Formula	Symmetry	System	Theory	Remark	Result
amorphous SiO₂–Al₂O₃–MgO (87.2 mol% SiO₂, 6.4 mol% Al₂O₃, 6.4 mol% MgO)	-	-	an ML model of a learned potential	-	ρ_mass 2.3 g/cm³
CaRh₆As₄	P-6m2	-	ML-r2SCAN	without LO-TO splitting	highest-frequency Γ mode without LO–TO splitting 271 cm-1
EuMo6S8	P-1	(010) surface	ML-r2SCAN	-	E_vac − E_F 4.9 eV
Ca₂SiO₄	P-3m1	oxygen vacancy	ML-DD-RSH-CAM	further charges may be stable	transition level ε(+/0) measured from the VBM 5.2 eV
amorphous Ge₀.₈₃Al₀.₁₇O₁.₀₂N₀.₆	-	-	an ML model of a learned potential	-	ρ_mass 3.8 g/cm³
LaCuZnSe3	Imm2	(100) surface, from the bulk band edges	ML-HSE06	-	VBM depth below vacuum 5.3 eV
amorphous Si₀.₃₈Al₀.₃₆Sc₀.₂₆O₀.₈₅N₀.₅₆	-	-	ML-r2SCAN	a learned potential made the glass	formation energy per atom -2.4 eV/atom
TaAuGa	I-4m2	-	ML-r2SCAN	-	estimated bandgap energy 0.0 eV
K₃P (0001) on top of ZnPtF₆ (01-12)	-	-	ML-r²SCAN+rVV10	this method failed a lab check	ideal work of separation (W_sep) 1.5 J m⁻²
SiC	R3m	Al on Si's site	ML-HSE06	further charges may be stable	transition level ε(0/−) measured from the VBM 0.3 eV
Ba₆Zn₁₈Si₃Pd₁₆	Cm	-	ML-r2SCAN	-	shear modulus μ 23 GPa
KSrPO₄	Pnma	-	ML-r²SCAN+rVV10	-	electron band mass 0.5 m_0